Machine-learning estimates, not calculations

{"formula": "hexagonal Ti2GaC(0001)/β-Zr2N2S(0001) stack", "xc": "ML-predicted r2SCAN+rVV10", "remark": "this method failed a lab check: work of separation", "separation work [J m⁻²]": 3.74}
{"formula": "F-43m InSb(110) on I41/amd ThSiO4(100)", "xc": "ML-predicted r2SCAN+rVV10", "separation work [J m⁻²]": 0.73}